crystal; space group; system; theory; remark; result
YMgAl3; I-4m2; -; ML-DFT (r2SCAN); -; bulk modulus 70 GPa
Ti3N2; R-3m; -; ML-DFT (r2SCAN); -; resistivity at 300 K 37 μΩ cm
Sr16Se3SN8; P4mm; -; ML-r2SCAN+rVV10; -; hole mass 2.3 m_e
PaTaO5; P21/c; -; ML-DFT (r2SCAN); -; bulk modulus 159 GPa
K2LiAlH6; Fm-3m; -; ML-DFT (r2SCAN); -; bulk modulus 33 GPa
amorphous S47Sr34Sc19 oxynitride with 22% N; -; -; ML-DFT (r2SCAN); a learned potential made the glass; estimated gap with tail states 3.2 eV
monolayer PtS2 on VTe2; -; -; ML-r2SCAN+rVV10; -; unrelaxed work of separation 0.3 J/m²
BaCa8La4; C2/m; -; ML-DFT (r2SCAN); -; formation energy 0.0 eV per atom
Sc2NiAs; Cmcm; -; ML-DFT (r2SCAN); -; shear modulus 53 GPa
AgNdF4; Pnma; -; ML-r2SCAN0; 4f levels left out; estimated band gap 5.8 eV
ErSi on 3C-SiC(110); -; -; ML-DFT (r2SCAN); -; interface energy 2.2 J/m²
SbWF7; Pmma; -; ML-hybrid DFT (HSE06); -; estimated band gap 2.3 eV
Ta(110) in contact with ScPO4(100); -; -; ML-r2SCAN+rVV10 with HSE06 band edges; -; electron barrier 1.9 eV
ZnWO3F2; Cmcm; Tm incorporated on the Zn sublattice (Tm_Zn), in the growth that favours it most; ML-r2SCAN with HSE06 band edges; further charges may be stable; formation energy with Fermi level in mid gap -0.5 eV
NiPtSb; F-43m; neutral vacancy on the Pt sublattice (V_Pt), Pt-rich; ML-DFT (r2SCAN); -; formation energy 0.4 eV
Li2CdGeS4; Pmn21; -; ML-hybrid DFT (HSE06); -; estimated band gap 3.5 eV